Estimated by a model fitted to DFT

C15 MgCu2(111) grown on hexagonal KSnAs(10-10) by ML-predicted r²SCAN+rVV10 (remark: this method failed a lab check: work of separation) -> ideal work of separation (W_sep) 1.34 J/m²